Estimates for ideal, clean interfaces

estimated r2SCAN+rVV10 gives cubic ZrB<sub>12</sub>(111) on top of cubic Co<sub>2</sub>MnAl(111) a work of separation of 5.19 J/m².
estimated r2SCAN+rVV10 gives orthorhombic Ag<sub>3</sub>Sn(001) on top of hexagonal BaAgSb(10-12) (remark: this method failed a lab check: work of separation) a work of separation of 1.18 J/m².
estimated r2SCAN+rVV10 gives cubic PrMg<sub>2</sub>(100) on top of cubic LiF(100) (remark: this method failed a lab check: work of separation) a work of separation of 0.42 J/m².
estimated r2SCAN+rVV10 gives TiAl-terminated antiperovskite-type Ti<sub>3</sub>AlC(111) with a Cu<sub>3</sub>Au(111) overlayer (remark: this method has passed no lab check, and failed one on pairs that react) a work of separation of 3.59 J/m².
estimated r2SCAN+rVV10 gives tetragonal CuAlSe<sub>2</sub>(110) on top of monoclinic Zn<sub>2</sub>V<sub>2</sub>O<sub>7</sub>(021) a work of separation of 0.92 J/m².
estimated r2SCAN+rVV10 gives MnP-type PtSi(111) with an Ir(001) overlayer (remark: this method has passed no lab check, and failed one on pairs that react) a work of separation of 4.23 J/m².
estimated r2SCAN+rVV10 gives Fm-3m Pt(100) on Cmce Ba5Sb4(100) (remark: this method failed a lab check: work of separation) a work of separation of 3.12 J/m².
estimated r2SCAN+rVV10 gives cubic MgCu<sub>2</sub>(111) on top of hexagonal Pd<sub>2</sub>Si(0001) a work of separation of 2.85 J/m².
estimated r2SCAN+rVV10 gives tetragonal V<sub>5</sub>Si<sub>3</sub>(110) on top of orthorhombic Cr<sub>3</sub>C(010) a work of separation of 5.61 J/m².
estimated r2SCAN+rVV10 predicts that TiSi<sub>2</sub>(010) (Fddd) on top of cubic FeNi<sub>3</sub>(100) has a work of separation of 4.47 J/m².
estimated r2SCAN+rVV10 predicts that cubic MgAu(100) on top of orthorhombic Ba<sub>5</sub>Sb<sub>4</sub>(100) (remark: this method failed a lab check: work of separation) has a work of separation of 1.54 J/m².
estimated r2SCAN+rVV10 predicts that rhombohedral Sb(0001) on top of cubic InP(111)A (remark: this method failed a lab check: work of separation) has a work of separation of 0.54 J/m².
estimated r2SCAN+rVV10 predicts that cubic Ta(100) on top of cubic LaSb(100) has a work of separation of 2.49 J/m².
estimated r2SCAN+rVV10 gives anti-CdI2-type Nb<sub>2</sub>C(01−12) with a Ta(110) overlayer (remark: this method has passed no lab check, and failed one on pairs that react) a work of separation of 3.95 J/m².
estimated r2SCAN+rVV10 gives fluorite-type CaF<sub>2</sub>(110) with a Li(110) overlayer (remark: this method failed a lab check: a work of adhesion's change between two substrates) a work of separation of 0.78 J/m².
estimated r2SCAN+rVV10 gives cubic HfC(100) on top of rhombohedral Bi(01-12) a work of separation of 1.34 J/m².
estimated r2SCAN+rVV10 gives FeB-type ZrSi(210) with a Cr(110) overlayer (remark: this method has passed no lab check, and failed one on pairs that react) a work of separation of 3.41 J/m².
estimated r2SCAN+rVV10 predicts that orthorhombic NbB(010) on top of tetragonal RuO<sub>2</sub>(110) has a work of separation of 4.96 J/m².
estimated r2SCAN+rVV10 gives orthorhombic CuSe<sub>2</sub>(001) on top of hexagonal Ti<sub>2</sub>AlN(0001) a work of separation of 4.25 J/m².
estimated r2SCAN+rVV10 gives P-6m2 MoP(0001) on I4/mcm W2B(101) a work of separation of 5.89 J/m².
estimated r2SCAN+rVV10 gives cubic Co<sub>2</sub>MnAl(100) on top of cubic SmRh(100) a work of separation of 4.28 J/m².
estimated r2SCAN+rVV10 predicts that cubic Au(100) on top of cubic HoS(100) has a work of separation of 1.97 J/m².
estimated r2SCAN+rVV10 predicts that cubic Sc<sub>4</sub>C<sub>3</sub>(110) on top of orthorhombic Sr<sub>3</sub>SiO(100) has a work of separation of 1.86 J/m².
estimated r2SCAN+rVV10 predicts that monoclinic Pt<sub>3</sub>Si(10-1) on top of tetragonal Cr<sub>5</sub>B<sub>3</sub>(101) has a work of separation of 4.32 J/m².
estimated r2SCAN+rVV10 predicts that tetragonal MnPt(101) on top of orthorhombic Cu<sub>3</sub>Sn(100) has a work of separation of 3.05 J/m².
estimated r2SCAN+rVV10 gives cubic TbZn(100) on top of cubic LaB<sub>6</sub>(111) a work of separation of 2.42 J/m².
estimated r2SCAN+rVV10 predicts that Fm-3m Au(100) on R32 Ni3Se2(01-12) has a work of separation of 1.02 J/m².
estimated r2SCAN+rVV10 predicts that TiO<sub>2</sub>(110) (brookite type) with an Al(001) overlayer (remark: this method failed a lab check: a work of adhesion's change between two substrates) has a work of separation of 1.14 J/m².
estimated r2SCAN+rVV10 gives tetragonal Zr<sub>2</sub>Ni(101) on top of rhombohedral Y<sub>2</sub>C(10-14) a work of separation of 2.26 J/m².
estimated r2SCAN+rVV10 gives tetragonal MoO<sub>2</sub>(001) on top of orthorhombic Si<sub>2</sub>CN<sub>4</sub>(100) (remark: this method failed a lab check: work of separation) a work of separation of 1.51 J/m².
estimated r2SCAN+rVV10 gives cubic YSb(100) on top of cubic Rb<sub>2</sub>SnCl<sub>6</sub>(100) (remark: this method failed a lab check: work of separation) a work of separation of 0.23 J/m².
estimated r2SCAN+rVV10 predicts that cubic Mo(110) on top of orthorhombic ZrPtGe(001) has a work of separation of 4.12 J/m².